| crystal | space group | case | method | remark | result |
|---|---|---|---|---|---|
| TiN (100)/GaS monolayer contact | - | - | ML-r2SCAN+rVV10 | - | unrelaxed work of adhesion 0.70 J m⁻² |
| Pd (111)/valentinite-structured Sb2O3 (100) interface | - | - | ML-r2SCAN+rVV10 | this method failed a lab check | separation work 0.99 J m⁻² |
| PtSb (10-10)/Sr2Ta2O7 (010) interface | - | - | ML-r2SCAN+rVV10 with HSE06 band edges | this method failed a lab check | n-type Schottky barrier height 1.25 eV |
| Nb3Mn (212) | P4/mmm | - | ML-DFT (r2SCAN) | - | surface energy per unit area 2.37 J m⁻² |
| Hf3TiC4 | R-3m | - | ML-DFT (r2SCAN) | - | predicted E_g 0.00 eV |
| Ba6MoO6(BiO3)2 | P1 | - | ML-r2SCAN+rVV10 | - | predicted E_g 2.11 eV |
| WB (001) on top of monoclinic MoO2 (10-1) | - | - | ML-r2SCAN+rVV10 | this method failed a lab check | ideal work of separation (W_sep) 2.28 J m⁻² |
| La2Te | Pnnm | - | ML-DFT (r2SCAN) | without LO-TO splitting | highest phonon wavenumber at q = 0 (without LO–TO splitting) 138 cm^-1 |
| Mn3Fe4 (001) | C2/m | - | ML-DFT (r2SCAN) | - | surface energy per unit area 2.09 J m⁻² |
| V6NiZn | Pm-3 | (312) surface | ML-DFT (r2SCAN) | - | surface energy per unit area 2.66 J m⁻² |
| Al2TeS2 | Cc | S monovacancy (V_S) | ML-hybrid DFT (HSE06) | further charges may be stable | E(0/-) - E_VBM 2.59 eV |
| La6AuZr5 | Immm | - | ML-DFT (r2SCAN) | - | plasma energy ħω_p 2.90 eV |
| MgCdZn2Te4 (102) | I-42m | - | ML-DFT (r2SCAN) | - | ionization energy 5.62 eV |
| Ge2IrGa12 | P4/nbm | - | ML-DFT (r2SCAN) | - | formation energy per atom -0.04 eV per atom |
| Cu2(SSe3)2·H2Se | Pbcn | - | ML-DFT (r2SCAN) | - | effective mass of a hole (m*_h) 2.34 m₀ |
| CaLuCuSeS2 | Cmcm | - | ML-DD-r2SCANH with spin-orbit coupling | - | predicted E_g 2.42 eV |